Machine-learning estimates, not calculations

ML-predicted r²SCAN+rVV10 run on β-DyH2(110) on top of tetragonal tin(101) finished: ideal work of separation = 1.22 J m⁻²
ML-predicted r²SCAN+rVV10 run on monoclinic Ta6S(100) on top of monoclinic strontium metasilicate (11-1) (remark: this method failed a lab check: work of separation) finished: ideal work of separation = 1 J m⁻²
ML-predicted r²SCAN+rVV10 run on R-3m Bi2Te3(0001) on Fm-3m PbS(111) finished: ideal work of separation = 0.28 J m⁻²
ML-predicted r²SCAN+rVV10 run on hexagonal zirconium(10-10) on top of trigonal magnesium iodide (0001) (remark: this method failed a lab check: work of separation) finished: ideal work of separation = 0.55 J m⁻²